Ba₆Si₂NF in No. 6; ML-r2SCAN; band gap Eg neglecting spin-orbit coupling (r2SCAN) 0.33 eV
CsN₃O₄ in No. 29; ML-r2SCAN; band gap Eg neglecting spin-orbit coupling (r2SCAN) 3.17 eV
CdBeTe2 in Cm; ML-r2SCAN; band gap Eg neglecting spin-orbit coupling (r2SCAN) 2.07 eV
Li₃Ac₂ScAl₄Te₁₂ in No. 12; ML-r2SCAN; band gap Eg neglecting spin-orbit coupling (r2SCAN) 1.41 eV